Learned estimates of DFT results for real and hypothetical materials

## BiInTe2 [R-3m], (10-11) surface
ML-DFT-r2SCAN results
surface energy per unit area: 0.26 J m⁻²

## C1 S4 Sn2 [Cm, #8]
ML-DFT-HSE06 results
estimated band gap Eg: 1.25 eV

## Hg1 Mg3 S4 [P-43m, #215], S self-interstitial
ML-r2SCAN+rVV10 with HSE06 band edges results
remark: further charges may be stable
E(1+/0) - E_VBM: 0.75 eV

## Al1 Ge2 Sb6 Y3 Zn1 [R3m, #160]
ML-r2SCAN+rVV10 results
plasma frequency: 2.03 eV